Compound & Space group & Case & Method & Remark & Result \\
\hline
sillenite Bi$_{12}$SiO$_{20}$(110) on top of tetragonal CdZnTe$_2$(100) [zincblende (110)] & - & - & ML-r²SCAN+rVV10 with HSE06 band edges & - & E$_v$(Bi$_{12}$SiO$_{20}$) - E$_v$(CdZnTe$_2$) -1.62 eV \\
Ti2N on Si(111), with segregated N & - & - & ML-r²SCAN with HSE06 band edges & this method failed a lab check & n-type SBH 0.45 eV \\
CuCl(OH) homobilayer & - & - & ML-r²SCAN+rVV10 & this method failed a lab check & work of adhesion (W$_{ad}$) 0.449 J/m² \\
CaIr4P3 & Pnma & - & ML-r²SCAN & - & shear modulus μ 80 GPa \\
MgCo4O8 & C2/m & at 300 K & ML-r²SCAN+U & - & lattice thermal conductivity without isotope scattering 37 W/m-K \\
Li2AgNbS4 & Pmn21 & S on Nb's site & ML-HSE & further charges may be stable & charge-state transition level (0/+1) referenced to the VBM 1.04 eV \\
Cu$_2$InAlTe$_4$(211) surface & I$\bar{4}$2m, No. 121 & - & ML-r²SCAN+rVV10 & - & IP 4.99 eV \\
Fe$_{70}$Co$_{13}$Si$_{10}$B$_7$ glass & - & - & ML-r²SCAN & a learned potential made the glass & energy of formation 0.00 eV per atom \\
SiSn7O16 & Immm & Al on Si's site & ML-r²SCAN with HSE06 band edges & further charges may be stable & charge-state transition level (−1/0) referenced to the VBM 0.91 eV \\
Ga$_3$BiP$_4$ & P$\bar{4}$3m, No. 215 & substitutional iron on the gallium site ($\mathrm{Fe_{Ga}}$) & ML-HSE & further charges may be stable & charge-state transition level (−1/0) referenced to the VBM 0.19 eV \\
Zn0.4375Cd0.5625Se/In0.25Ga0.75As0.25P0.25Sb0.5 on InP(001) & - & - & ML-HSE06+SOC & this method failed a lab check & E$_c$(In$_{0.25}$Ga$_{0.75}$As$_{0.25}$P$_{0.25}$Sb$_{0.5}$) - E$_c$(Zn$_{0.4375}$Cd$_{0.5625}$Se) 0.27 eV \\
BaPb$_9$W$_{10}$O$_{40}$ & P$\bar{4}$2$_1$m, No. 113 & - & ML-r²SCAN & - & m$_e$* 3.2 mₑ \\
Fm-3m Au(111) on P6422 TaSi2(10-10) & - & - & ML-r²SCAN+rVV10 & this method failed a lab check & ideal work of separation (W$_{sep}$) 2.86 J/m² \\
amorphous Ta$_2$O$_5$-BaO-PbO (molar ratio 52.7:36.6:10.7) & - & - & ML-r²SCAN+rVV10 & a learned potential made the glass & modulus of elasticity 65 GPa \\
amorphous Ti67Cr33 at 1.868 g/cm³ & - & - & ML-r²SCAN+rVV10 & a learned potential made the glass & energy of formation 0.31 eV per atom \\
calcium metaantimonate & P$\bar{3}$1m, No. 162 & - & ML-r²SCAN & - & isotopically pure average lattice thermal conductivity at room temperature (r2SCAN, BTE) 13.2 W/m-K \\
interface between Sb(0001) and ZrO$_2$(101) (tetragonal zirconia structure) & - & - & ML-r²SCAN+rVV10 with HSE06 band edges & - & n-type SBH 1.91 eV \\
Hf$_2$MgZnO$_6$(310) surface & I4/m, No. 87 & - & an ML model of the study of adsorption in HSE06 (starting from r²SCAN's structures) & - & E$_{ad}$ of Cl using HSE06 0.26 eV \\
Pr$_{12}$Al$_5$In$_2$Ge$_2$Sb$_{11}$ & P31m, No. 157 & - & ML-HSE & 4f levels left out & estimated E$_{gap}$ 0.00 eV \\
GeAl$_2$O$_4$ & Pnma, No. 62 & interstitial copper atom ($\mathrm{Cu_{i}}$) & an ML model of the study of a defect (r²SCAN, against HSE06's band edges) & further charges may be stable & defect formation enthalpy at mid-gap E$_F$ under the growth conditions most favourable to the defect 3.30 eV \\
Ba3TaIrO7 & P-4 & - & ML-r²SCAN+rVV10 & - & K$_0$ 140 GPa \\
tetragonal InPS$_4$(100) covered by fcc Rh(100) & - & - & ML-r²SCAN+rVV10 with HSE06 band edges & this method failed a lab check & n-type SBH 2.00 eV \\
tetragonal SnO$_2$(110)/tetragonal Pb$_2$ZrTiO$_6$(110) [perovskite (100)] interface & - & - & ML-r²SCAN+rVV10 & this method failed a lab check & ideal work of separation (W$_{sep}$) 1.72 J/m² \\
tetragonal Sr$_2$TiO$_4$(110) on top of orthorhombic LaOS(201) & - & - & ML-r²SCAN+rVV10 with HSE06 band edges & - & E$_v$(Sr$_2$TiO$_4$) - E$_v$(LaOS) -2.08 eV \\